Machine-learning estimates, not calculations

compound & space group & case & method & remark & result \\
\hline
monoclinic HfO2 & - & interstitial C atom and In at a site normally held by Hf on neighbouring sites & surrogate HSE06 & - & binding energy (positive if they attract) (In_Hf(-1) + C_i(0) → In_Hf–C_i(-1)) 0.33 eV \\
HfZrO4 & Pc & single C interstitial adjacent to substitutional Si on the Hf site, an ordered alloy & ML-HSE06 & shallow levels aren't counted & +4/+2 thermodynamic level below the CBM 2.67 eV \\
wurtzite GaN & P63mc & nearest-neighbour pair of the Ag_Ga substitutional defect and B substituting for Ga & ML-estimated HSE06 & - & binding energy (positive if they attract) (Ag_Ga(-1) + B_Ga(0) → Ag_Ga–B_Ga(-1)) 0.51 eV \\
α-Al2O3 & - & Cu interstitial paired with a H atom at an interstitial site & estimated HSE06 & - & binding energy for Cu_i(+1) + H_i(+1) → Cu_i–H_i(+2) 0.04 eV \\
diamond cubic Si & Fd-3m & Cl on Si's site next to interstitial vanadium (V, which isn't a vacancy) & ML-hybrid DFT (HSE06) & - & pair binding energy (n-type limit, E$_F$ = E$_c$, energy released on pairing) 2.01 eV \\
wurtzite ZnO & P63mc & Te_O substitution beside a Ta_Zn substitution & surrogate HSE06 & shallow levels aren't counted & +3/+2 level, VBM-referenced 1.67 eV \\
SiC & - & Cr_Si–V_Si complex in charge state -2, 4H & surrogate r2SCAN & - & hopping barrier for long-range diffusion 3.68 eV \\
α-quartz SiO2 & - & first-neighbour pair formed by the C interstitial and one Li atom in an interstitial position & estimated HSE06 & - & binding energy associated with C_i(0) + Li_i(+1) → C_i–Li_i(+1) 0.49 eV \\
BeO & P63mc & Ge atom at an interstitial site carrying total charge +2, wurtzite & surrogate r2SCAN & - & hopping barrier for long-range diffusion 1.38 eV \\
fluorite CaF2 & - & complex of Re substituting for Ca and Ti on the Ca site & ML-predicted HSE06 & - & binding energy of the pair in charge state +1 0.87 eV \\
β-Ga2O3 & - & nearest-neighbor pair of Fe at a Ga site and an Al atom occupying a Ga site & estimated HSE06 & shallow levels aren't counted & energy of the 0/-1 transition above the valence band top 3.78 eV \\
Cu2O & Pn-3m & W migration by the interstitial mechanism, cuprite, charge +3 & surrogate HSE06 & - & migration barrier 1.17 eV \\
bulk 2H-WSe2 & - & nearest-neighbor pair of Sr in place of one W atom and Mg at a W site & ML-HSE06 & - & binding energy at E_F = the conduction band's bottom -0.93 eV \\
cubic BN & - & Al on B's site next to W on B's site & estimated HSE06 & - & binding energy (positive if they attract) (Al_B(0) + W_B(+3) → Al_B–W_B(+3)) -0.05 eV \\
beta-Si3N4 & - & Ag_Si-Sn_Si complex & ML-predicted HSE06 & - & complex binding energy for total charge +1 0.13 eV \\
YOF & R-3m & I migration by the interstitial mechanism, rhombohedral, charge -1 & ML-predicted HSE06 & - & migration barrier 1.18 eV \\
diamond-cubic Ge & - & complex of Zn in place of one Ge atom and Zn substituting for Ge & ML-predicted HSE06 & shallow levels aren't counted & transition level for -2/-3 relative to the VBM 0.49 eV \\
monoclinic zirconium(IV) oxide & - & migration of the vanadium interstitial, charge state +2 & ML-predicted r²SCAN & - & migration barrier 2.78 eV \\
wurtzite AlN & P63mc & Br_N-Mn_Al pair & surrogate HSE06 & - & binding energy of the complex formed via Br_N(+2) + Mn_Al(+1) → Br_N–Mn_Al(+3) -0.62 eV \\
zinc-blende GaAs & F-43m & Ga_As-Y_Ga complex & ML-predicted HSE06 & - & pair binding energy (Ga_As(0) + Y_Ga(0) → Ga_As–Y_Ga(0)) 0.33 eV \\
anatase titanium(IV) oxide & - & complex of an interstitial vanadium atom and Ga incorporated on the Ti sublattice & estimated HSE06 hybrid DFT & - & binding energy (positive if they attract) (Ga_Ti(0) + vanadium_i(+3) → Ga_Ti–vanadium_i(+3)) 0.44 eV \\
cubic diamond (C) & - & interstitial Fe next to interstitial O & ML-HSE06 & - & pair binding energy (Fe_i(+1) + O_i(-2) → Fe_i–O_i(-1)) 4.03 eV \\
bixbyite In2O3 & - & Zn_In-V_In pair & estimated HSE06 & - & reaction energy gain for Zn_In(-1) + v_In(+1) → Zn_In–v_In(0) 1.27 eV \\
CoSi2 & Fm-3m & Y_Si + V_Si complex, fluorite-type & ML-r2SCAN & - & migration enthalpy 2.32 eV \\